# Learned estimates of DFT results for materials that may not exist

In<sub>0.1875</sub>Al<sub>0.3125</sub>Ga<sub>0.5</sub>Sb–AlSb<sub>0.625</sub>As<sub>0.375</sub> heterointerface on a (001) GaSb substrate by ML-HSE06 with spin–orbit coupling (remark: this method failed a lab check) => electron barrier from the first layer into the second -0.07 eV